Estimates, from a fitted model

Columns: ML-estimated energy gap [electron volts]; ML-estimated average atomic volume [Å³]
Sr2TlZn0.4Cu0.6O5.24 | 1.75 14.10
Y₂V₂IO₉ | 3.12 14.65
Bi₀.₀₆Al₁.₉₄O₃ | 6.42 9.15
Cs₂H₈Ni₅Cl₈O₆ (P2₁/c, No. 14) | 3.66 15.93
Sr₃YTa₃S₁₂ | 1.63 22.9
strontium bromide iodide (SrIBr) | 5.54 35.2
Ga₃O₈ | 4.06 11.15
ZnFe₄N₁₂ | 1.80 11.66
Bi2SeBr2O11 | 3.79 15.10
PbS2 | 1.08 23.6
Rb₂NaBiCl₆ | 3.19 30.5
Al0.92Hg0.08Sb0.9Te0.1 | 1.37 29.0
Cs2PbBr6 | 2.27 36.3
LiZnGaF₆ (P3̄1c, No. 163) | 8.47 10.86
Rb₀.₀₆Cu₁.₈₆O₀.₇₈N₀.₃ | 1.71 13.09
K₂NiBr₄ | 2.36 31.8
RbTaSi₃O₈.₉₂S₀.₀₈ | 5.42 14.76
CuSbPbS₁.₇Se₁.₃ | 1.04 23.8
YSrFeCuO₅ | 1.53 12.17
Eu2MnGe2Se6O (P-421m) | 2.01 25.7
Cs0.03Rb0.97CNO | 5.65 19.06
Cs₂Sn(NaS₂)₂ | 3.07 30.8
Mg₀.₉₇Ba₀.₀₃Ti₂ZnO₆ | 3.71 10.49
Ga0.25In0.75N | 1.29 14.32
As₆C₃H₉Co | 1.97 13.68
B0.06Cr1.94O3 (R-3c) | 3.24 9.51
BaCuGeS₄ | 2.54 24.0
BaTiN₂ | 1.64 16.19
CsTi₀.₃W₁.₇O₆ | 3.31 15.52
strontium bromate (Sr(BrO₃)₂) | 5.31 16.37
Cu₁.₉₂Zn₀.₉₈Ge₀.₁₇₈₂Sn₀.₀₀₁₈Si₀.₈₅Se₄ | 1.95 21.3
Mo₀.₈₄W₀.₁₆S₂ (P6̄m2, No. 187) | 2.01 17.73